These calculated values have been blurred a little, so none is exact

formula	symmetry	case	theory	remark	result
tungstenite (WS$_{2}$)	P6$_{3}$/mmc	carbon-nitrogen pair (C$_{S}$–N$_{S}$)	approximate HSE06 hybrid DFT	C_S–N_S(-2) has its parts in two layers	pair binding energy (energy released on pairing) for (C$_{S}$-N$_{S}$) (q = -2) formed from C$_{S}$ (q = -1) + N$_{S}$ (q = -1) -0.13 eV
h-BN	-	beryllium-oxygen pair (Be$_{B}$–O$_{N}$)	approximate HSE06 hybrid DFT	at or just beyond a band edge in HSE06	acceptor ionization energy (0/-) 6.08 eV
HfZrO$_{4}$	Pc	gallium-hydrogen pair (Ga$_{Hf}$–H$_{i}$), alloy with ordered site occupancy	approximate HSE06 hybrid DFT	-	pair binding energy (energy released on pairing) for (Ga$_{Hf}$-H$_{i}$) (q = 0) formed from Ga$_{Hf}$ (q = -1) + H$_{i}$ (q = +1) 0.4 eV
monoclinic Ga$_{2}$O$_{3}$	-	hafnium-nitrogen pair (Hf$_{Ga}$–N$_{O}$)	approximate HSE06 hybrid DFT	-	pair binding energy (energy released on pairing) for n-type limit, E$_{F}$ = E$_{c}$ 0.25 eV
o-HfO$_{2}$	Pca2$_{1}$	nitrogen-vacancy pair (N$_{O}$–V$_{O}$)	approximate HSE06 hybrid DFT	a level of N_O–v_O may be missing	pair binding energy (energy released on pairing) for (N$_{O}$-V$_{O}$) (q = +1) formed from N$_{O}$ (q = -1) + V$_{O}$ (q = +2) 0.62 eV
wurtzite BeO	P6$_{3}$mc	diffusion of interstitial silver, singly positive	approximate HSE06 hybrid DFT	In r2SCAN a form with the displaced host atom further from the guest, or the host further rearranged, lies up to 0.2 eV below the lowest compact form	ΔE$_{m}$ for migration in the (0 0 1) plane 1 eV
θ-Al$_{2}$O$_{3}$	-	aluminum–oxygen divacancy (V$_{Al}$–V$_{O}$)	approximate HSE06 hybrid DFT	-	pair binding energy (energy released on pairing) for (V$_{Al}$-V$_{O}$) (q = 0) formed from V$_{Al}$ (q = -2) + V$_{O}$ (q = +2) 3.94 eV
zircon-type HfSiO$_{4}$	-	boron-lanthanum pair (B$_{Si}$–La$_{Hf}$)	approximate HSE06 hybrid DFT	the host may rearrange around B_Si–La_Hf(+1)	transition level ε(+/0) measured from the VBM 0.23 eV
bixbyite Y$_{2}$O$_{3}$	-	hafnium-vacancy pair (Hf$_{Y}$–V$_{O}$)	approximate HSE06 hybrid DFT	-	pair binding energy (energy released on pairing) for (Hf$_{Y}$-V$_{O}$) (q = +1) formed from Hf$_{Y}$ (q = +1) + V$_{O}$ (q = 0) -0.19 eV
hexagonal GaN	-	arsenic-cadmium pair (As$_{N}$–Cd$_{Ga}$)	approximate HSE06 hybrid DFT	As_N–Cd_Ga can rearrange into a lower defect	pair binding energy (energy released on pairing) for (As$_{N}$-Cd$_{Ga}$) (q = -1) formed from As$_{N}$ (q = 0) + Cd$_{Ga}$ (q = -1) -0.11 eV
4H-SiC	-	nitrogen-vacancy pair (N$_{C}$–V$_{C}$)	approximate HSE06 hybrid DFT	-	pair binding energy (energy released on pairing) for (N$_{C}$-V$_{C}$) (q = +3) formed from N$_{C}$ (q = +1) + V$_{C}$ (q = +2) -0.71 eV
cubic diamond (C)	-	magnesium-nitrogen pair (Mg$_{C}$–N$_{C}$)	approximate HSE06 hybrid DFT	-	pair binding energy (energy released on pairing) for neutral pair from neutral constituents 5.18 eV
wurtzite ZnO	P6$_{3}$mc	diffusion of interstitial bromine, singly negative	approximate HSE06 hybrid DFT	-	migration barrier in all three dimensions 1.1 eV
monoclinic ZrO$_{2}$	-	carbon-gallium pair (C$_{O}$–Ga$_{Zr}$)	approximate HSE06 hybrid DFT	-	transition level ε(+/3-) measured down from the CBM 1.59 eV
anatase TiO$_{2}$	I4$_{1}$/amd	vacancy-assisted diffusion of substitutional strontium on titanium sites, net charge -6	approximate r2SCAN meta-GGA	The guest and the vacancy have formal charges of one sign, so they may repel, and be kept together only by the definition	energy barrier for migration along [1 0 0] 2.28 eV
wurtzite AlN	P6$_{3}$mc	yttrium-zinc pair (Y$_{Al}$–Zn$_{Al}$)	approximate HSE06 hybrid DFT	-	transition level ε(+/0) measured from the VBM 0.12 eV
bixbyite In$_{2}$O$_{3}$	-	aluminum-germanium pair (Al$_{In}$–Ge$_{In}$)	approximate HSE06 hybrid DFT	-	pair binding energy (energy released on pairing) for (Al$_{In}$-Ge$_{In}$) (q = +1) formed from Al$_{In}$ (q = 0) + Ge$_{In}$ (q = +1) -0.4 eV
low quartz (SiO$_{2}$)	-	fluorine-fluorine pair (F$_{O}$–F$_{i}$)	approximate HSE06 hybrid DFT	F_i can rearrange into a lower defect	pair binding energy (energy released on pairing) for (F$_{O}$-F$_{i}$) (q = 0) formed from F$_{O}$ (q = +1) + F$_{i}$ (q = -1) 3.26 eV
CdTe	F-43m	Sb migration by the interstitial mechanism, zinc-blende, charge +3	approximate HSE06 hybrid DFT	-	migration barrier in all three dimensions 0.6 eV
zircon (ZrSiO$_{4}$)	-	fluorine-nitrogen pair (F$_{O}$–N$_{O}$)	approximate HSE06 hybrid DFT	F_O–N_O(+5) may not be converged; the host may rearrange around F_O–N_O(+5); the host may rearrange around N_O(+4)	pair binding energy (energy released on pairing) for (F$_{O}$-N$_{O}$) (q = +5) formed from F$_{O}$ (q = +1) + N$_{O}$ (q = +4) -0.52 eV
rhombohedral LaAlO$_{3}$	-	vacancy-hydrogen pair (V$_{Al}$–H$_{i}$)	approximate HSE06 hybrid DFT	the host may rearrange around v_Al–H_i(0)	pair binding energy (energy released on pairing) for neutral pair from neutral constituents 6.33 eV
Si-I	-	boron-indium pair (B$_{Si}$–In$_{Si}$)	approximate HSE06 hybrid DFT	-	pair binding energy (energy released on pairing) for neutral pair from neutral constituents 0.11 eV
Ge-I	-	bismuth-phosphorus pair (Bi$_{Ge}$–P$_{Ge}$)	approximate HSE06 hybrid DFT	-	transition level ε(2+/0) measured from the VBM -0.01 eV
InGaZnO$_{4}$	P2/m	fluorine-hafnium pair (F$_{O}$–Hf$_{In}$), alloy with ordered site occupancy	approximate HSE06 hybrid DFT	-	pair binding energy (energy released on pairing) for (F$_{O}$-Hf$_{In}$) (q = +2) formed from F$_{O}$ (q = +1) + Hf$_{In}$ (q = +1) -0.55 eV